Estimates for ideal, clean interfaces

- Pb(111) on VSi-ended V3Si(001) (A15 structure): ML-estimated r2SCAN+rVV10 (remark: this method has passed no lab check, and failed one on pairs that react) work of separation 2.09 J/m²
- PtSn(10-11) deposited on Co2FeAl(100): ML-estimated r2SCAN+rVV10 work of separation 3.35 J/m²
- LaCuO3(11-20) deposited on Cr2O3(01-12): ML-estimated r2SCAN+rVV10 (remark: this method failed a lab check: work of separation) work of separation 1.32 J/m²
- CoSi(110) deposited on Tm(0001): ML-estimated r2SCAN+rVV10 work of separation 3.85 J/m²
- Ba2ZrO4(001) deposited on B6P(0001): ML-estimated r2SCAN+rVV10 work of separation 1.22 J/m²
- P212121 ZnO2H2(001) on Pbca PdS2(001): ML-estimated r2SCAN+rVV10 work of separation 0.31 J/m²
- Pm-3m YMg(110) on Fm-3m CaF2(110): ML-estimated r2SCAN+rVV10 (remark: this method failed a lab check: work of separation) work of separation 1.09 J/m²
- CaO2(001) deposited on Ba2PCl(10-14): ML-estimated r2SCAN+rVV10 work of separation 1.85 J/m²
- I41/amd Sn(110) on Pm-3m TaIr3(111): ML-estimated r2SCAN+rVV10 work of separation 2.97 J/m²
- Pb(111) deposited on InAs(100): ML-estimated r2SCAN+rVV10 (remark: this method failed a lab check: work of separation) work of separation 0.78 J/m²
- KMgF3(100) deposited on DyCl3(001): ML-estimated r2SCAN+rVV10 work of separation 0.21 J/m²
- Pm-3m ScPt(110) on P-3m1 BaMg2Sb2(10-11): ML-estimated r2SCAN+rVV10 (remark: this method failed a lab check: work of separation) work of separation 1.3 J/m²
- interface between Ce(001) and S-terminated Ti2SC(0001) (211 MAX structure): ML-estimated r2SCAN+rVV10 (remark: this method has passed no lab check, and failed one on pairs that react) work of separation 3.21 J/m²
- Cmce Bi2TeO6(010) on Fm-3m CaO(100): ML-estimated r2SCAN+rVV10 work of separation 1.06 J/m²
- Pm-3m VRh3(110) on Pn-3m Ag2O(110): ML-estimated r2SCAN+rVV10 (remark: this method failed a lab check: work of separation) work of separation 4.11 J/m²
- InTe(111) deposited on MgPd(110): ML-estimated r2SCAN+rVV10 work of separation 1.41 J/m²